Neural-network predictions for known or invented materials (not calculations).

With ML-r2SCAN, quasi-harmonic to first order, we obtain for ScSe₈Zr₄ in C2 an αV/3 at 300 K (r2SCAN) of 11.3 10⁻⁶/K. Calculations on As₈Ra in P1̄ with ML-r2SCAN, quasi-harmonic to first order yield an αV/3 at 300 K (r2SCAN) of 12.3 10⁻⁶/K. With ML-r2SCAN, quasi-harmonic to first order, we obtain for PtAl5 in Cmmm an αV/3 at 300 K (r2SCAN) of 14.0 10⁻⁶/K. With ML-r2SCAN+rVV10, quasi-harmonic to first order, we obtain for As₂Ge₂Zr₅ in Cmce an αV/3 at 300 K (r2SCAN) of 8.9 10⁻⁶/K. With ML-DFT (r2SCAN), we obtain for YNbO₄ (yttrium niobate) in C2/c an average linear thermal expansion coefficient at 300 K of 10.1 10⁻⁶/K. Calculations on Ge₃Se in P3̄1c with ML-DFT (r2SCAN) yield an average linear thermal expansion coefficient at 300 K of 8.8 10⁻⁶/K. With ML-DFT (r2SCAN), we obtain for Ca₂MgNi₃O₆ in P2₁2₁2₁ an average linear thermal expansion coefficient at 300 K of 10.8 10⁻⁶/K. Calculations on AlB₃N₄ in Cm with ML-DFT (r2SCAN) yield an average linear thermal expansion coefficient at 300 K of 2.5 10⁻⁶/K. With ML-r2SCAN, quasi-harmonic to first order, we obtain for MoRu₃SiSr in I4/mcm an αV/3 at 300 K (r2SCAN) of 7.9 10⁻⁶/K. With ML-r2SCAN+rVV10, we obtain for CuLa₂S₄Tl in P1̄ an average linear thermal expansion coefficient at 300 K of 14.2 10⁻⁶/K. Calculations on AlBGa₆S₆Se₆ in P1̄ with ML-r2SCAN+rVV10, quasi-harmonic to first order yield an αV/3 at 300 K (r2SCAN) of 8.8 10⁻⁶/K. Calculations on Sr6Y4Si15 in Imma with ML-r2SCAN, quasi-harmonic to first order yield an αV/3 at 300 K (r2SCAN) of 12.8 10⁻⁶/K. Calculations on As₄Ni₄TiZr₂ in Cmmm with ML-r2SCAN, quasi-harmonic to first order yield an αV/3 at 300 K (r2SCAN) of 11.1 10⁻⁶/K. Calculations on Si₃N₄ (silicon nitride) in P4̄3m with ML-r2SCAN, quasi-harmonic to first order yield an αV/3 at 300 K (r2SCAN) of 1.6 10⁻⁶/K. With ML-r2SCAN+rVV10, quasi-harmonic to first order, we obtain for Si₂Tc₃Y in Cccm an αV/3 at 300 K (r2SCAN) of 6.7 10⁻⁶/K. Calculations on Ag₆Au₅Ge₃ in P2/c with ML-DFT (r2SCAN) yield an average linear thermal expansion coefficient at 300 K of 21.0 10⁻⁶/K. With ML-r2SCAN, quasi-harmonic to first order, we obtain for Ba3W2O9 in R-3c an αV/3 at 300 K (r2SCAN) of 18.1 10⁻⁶/K. Calculations on O₁₉Sr₄W₆ in P3̄m1 with ML-r2SCAN, quasi-harmonic to first order yield an αV/3 at 300 K (r2SCAN) of 4.4 10⁻⁶/K. Calculations on La2MnCo2 in Immm with ML-DFT (r2SCAN) yield an average linear thermal expansion coefficient at 300 K of 12.9 10⁻⁶/K. Calculations on FeNiO₂ in P6₃/mmc with ML-r2SCAN+U yield an average linear thermal expansion coefficient at 300 K of 9.0 10⁻⁶/K. With ML-r2SCAN, quasi-harmonic to first order, we obtain for B₂GeTe in Cmcm an αV/3 at 300 K (r2SCAN) of 6.6 10⁻⁶/K. Calculations on Ba₃OSe₂ in C2/c with ML-r2SCAN, quasi-harmonic to first order yield an αV/3 at 300 K (r2SCAN) of 15.2 10⁻⁶/K. Calculations on GaNi₃PtSc₅ in P6₃mc with ML-r2SCAN, quasi-harmonic to first order yield an αV/3 at 300 K (r2SCAN) of 12.3 10⁻⁶/K. With ML-r2SCAN, quasi-harmonic to first order, we obtain for ErInO₁₃Sb₄Si₂ in P2₁/c an αV/3 at 300 K (r2SCAN) of 5.6 10⁻⁶/K.